Estimates from a network trained on simulations:

compound & theory & remark & Young's modulus of elasticity [GPa] \\
\hline
Te-Zr-O-N glass (cation ratio Te:Zr = 70:30, N/(N+O) = 0.63) & ML-r²SCAN+rVV10 & a learned potential made the glass & 55 \\
Sn–Ag–Ge–Te glass (9 at.% Sn, 6 at.% Ag, 64 at.% Ge and 21 at.% Te) & ML-r²SCAN+rVV10 & a learned potential made the glass & 53 \\
amorphous C55La45 oxide & ML-r²SCAN+rVV10 & a learned potential made the glass & 65 \\
As–Sb–Te–Se glass (56 at.% As, 10 at.% Sb, 26 at.% Te and 8 at.% Se) & ML-r²SCAN+rVV10 & a learned potential made the glass & 23 \\
non-crystalline W–Ti (67 at.% W and 33 at.% Ti) & ML-r²SCAN+rVV10 & a learned potential made the glass & 166 \\
SnInWOx glass (Sn:In:W = 46:43:11) & ML-r²SCAN+rVV10 & a learned potential made the glass & 108 \\
non-crystalline Ni–Co–B (47 at.% Ni, 40 at.% Co and 13 at.% B) & ML-r2SCAN & a learned potential made the glass; the modulus is about 15% above a fully relaxed glass's & 142 \\
aluminum lanthanum zirconium oxide glass (La/(Al+La+Zr) = 0.11, Zr/(Al+La+Zr) = 0.04) & ML-r²SCAN+rVV10 & a learned potential made the glass & 137 \\
Sr–C–N–H glass (35 at.% Sr, 53 at.% C, 9 at.% N and 3 at.% H, 2.925 g/cm3) & ML-r²SCAN+rVV10 & a learned potential made the glass & 118 \\
NbAlZrOx glass (Nb:Al:Zr = 41:41:18) & ML-r²SCAN+rVV10 & a learned potential made the glass & 112 \\
non-crystalline Ni–W (78 at.% Ni and 22 at.% W) & ML-r2SCAN & a learned potential made the glass; the modulus is about 15% above a fully relaxed glass's & 155 \\
Co–Si–H glass (19 at.% Co, 62 at.% Si and 19 at.% H, 2.331 g/cm3) & ML-r²SCAN+rVV10 & a learned potential made the glass & 121 \\
SiAlBZrOx glass (Si:Al:B:Zr = 64:17:13:6) & ML-r²SCAN+rVV10 & a learned potential made the glass & 64 \\
InScSnOx glass (In:Sc:Sn = 48:30:22) & ML-r²SCAN+rVV10 & a learned potential made the glass & 119 \\
non-crystalline Co–Ti–P (63 at.% Co, 29 at.% Ti and 8 at.% P) & ML-r2SCAN & a learned potential made the glass; the modulus is about 15% above a fully relaxed glass's & 153 \\
amorphous La69Cu16Zr15 oxynitride with 43% N & ML-r²SCAN+rVV10 & a learned potential made the glass & 77 \\